Properties predicted by machine learning for known or invented materials

When LaCa3Y2Hf8Ag3Te6 [I4/mmm] is calculated with ML-r2SCAN meta-GGA, the predicted band-gap energy is 0.00 eV. When the Mg3OS2(010) surface [Cc, no. 9] is calculated with ML-r2SCAN meta-GGA, the E_vac − E_VBM is 5.98 eV. When Cd2Si2AsP3 [C2] is calculated with ML-r2SCAN+rVV10, the compression modulus is 82 GPa. When GeNi4Pd [C2/c, no. 15] is calculated with ML-r2SCAN meta-GGA, the predicted band-gap energy is 0.00 eV.